{"formula": "KPbScCl6", "sg": "P-31c", "xc": "ML-r²SCAN+rVV10", "density-of-states mass m_d* for holes [m_0]": 16}
{"formula": "K2WO2(As2O7)", "sg": "C2/c", "xc": "ML-r2SCAN", "density-of-states mass m_d* for holes [m_0]": 12}
{"formula": "Rb₂Ba₃Cl₈", "sg": "C2/m", "xc": "ML-r²SCAN+rVV10", "density-of-states mass m_d* for holes [m_0]": 11}
{"formula": "Ge₂HfO₆", "sg": "C2/m", "xc": "ML-r²SCAN+U", "density-of-states mass m_d* for holes [m_0]": 5}
{"formula": "K₂Ce(TaO₃)₆", "sg": "P2₁/c", "xc": "ML-r2SCAN", "density-of-states mass m_d* for holes [m_0]": 6}
{"formula": "C₈H₄B₂S₆", "sg": "P2₁/c", "xc": "ML-r²SCAN+rVV10", "density-of-states mass m_d* for holes [m_0]": 6}
{"formula": "ordered BaSr₀.₅Ca₀.₅SeF₂", "sg": "P4mm", "xc": "ML-r²SCAN+rVV10", "density-of-states mass m_d* for holes [m_0]": 4}
{"formula": "Li₃VO₄", "sg": "Pmn2₁", "xc": "ML-r2SCAN", "density-of-states mass m_d* for holes [m_0]": 7}